# Output of a DFT surrogate for real and hypothetical materials (not simulated directly)

Calculations on B2 Ca3 Si2 (#65) with ML-DFT (r2SCAN) yield a phonon-limited resistivity at 300 K of 31.1 μΩ cm.
Calculations on MgIn5N5 (C2/m) with ML-DFT (r2SCAN) yield a phonon-limited resistivity at 300 K of 48 μΩ cm.
Calculations on Cs6KO (C2/c) with ML-DFT (r2SCAN) yield a phonon-limited resistivity at 300 K of 24.2 μΩ cm.
With ML-DFT-PBEsol, we obtain for LaCo2Pd2 (I4/mmm) a phonon-limited resistivity at 300 K of 21.9 μΩ cm.
Calculations on In3 Ir5 O1 (#140) with ML-DFT (r2SCAN) yield a phonon-limited resistivity at 300 K of 60 μΩ cm.
With ML-DFT (r2SCAN), we obtain for Ag10 Ba24 Ca11 Nb21 Ru3 (#2) a phonon-limited resistivity at 300 K of 155 μΩ cm.
With ML-DFT (r2SCAN), we obtain for Hf8 Ir2 Pd2 Pr2 Sn1 (#194) a phonon-limited resistivity at 300 K of 112 μΩ cm.
With ML-DFT (r2SCAN), we obtain for Y10Sc3Zn3P2 (P6/mmm) a phonon-limited resistivity at 300 K of 200 μΩ cm.
Calculations on Sn2 Ta1 (#63) with ML-PBEsol with spin–orbit coupling yield a phonon-limited resistivity at 300 K of 57 μΩ cm.
With ML-DFT (r2SCAN), we obtain for Cu1 In1 Sc1 (#189) a phonon-limited resistivity at 300 K of 28.3 μΩ cm.
With ML-DFT-PBEsol, we obtain for K1 O4 Rb6 (#186) a phonon-limited resistivity at 300 K of 93 μΩ cm.
With ML-PBEsol with spin–orbit coupling, we obtain for YTi7N8 (Fm-3m) a phonon-limited resistivity at 300 K of 23.9 μΩ cm.
With ML-DFT (r2SCAN), we obtain for Cr1 Mo2 Si2 (#127) a phonon-limited resistivity at 300 K of 67 μΩ cm.
With ML-DFT (r2SCAN), we obtain for Pt5Sb2 (Cmcm) a phonon-limited resistivity at 300 K of 38.5 μΩ cm.
Calculations on Hf2 N1 Pt1 Ti1 (#123) with ML-DFT-PBEsol yield a phonon-limited resistivity at 300 K of 32.0 μΩ cm.
Calculations on Ni15GeSi4 (P4/mmm) with ML-DFT-PBEsol yield a phonon-limited resistivity at 300 K of 40.4 μΩ cm.
Calculations on Ag2 Cu3 Li1 P3 (#129) with ML-DFT (r2SCAN) yield a phonon-limited resistivity at 300 K of 22.2 μΩ cm.
With ML-DFT (r2SCAN), we obtain for ordered Zr0.5Ti0.5C (#166) a phonon-limited resistivity at 300 K of 15.6 μΩ cm.
With ML-DFT-PBEsol, we obtain for Co1 Mn8 (#83) a phonon-limited resistivity at 300 K of 53 μΩ cm.
Calculations on Y5Zn7Pd9 (Cc) with ML-DFT (r2SCAN) yield a phonon-limited resistivity at 300 K of 47 μΩ cm.
Calculations on Ir1 Pd1 Sc1 (#63) with ML-DFT (r2SCAN) yield a phonon-limited resistivity at 300 K of 19.4 μΩ cm.
With ML-DFT (r2SCAN), we obtain for As3 Co2 La3 Te1 (#111) a phonon-limited resistivity at 300 K of 78 μΩ cm.
Calculations on H-phase Ti2AlN with ML-DFT-PBEsol yield a phonon-limited resistivity at 300 K of 17.3 μΩ cm.
With ML-PBEsol with spin–orbit coupling, we obtain for Cu4 Pd1 Sb4 (#115) a phonon-limited resistivity at 300 K of 19.3 μΩ cm.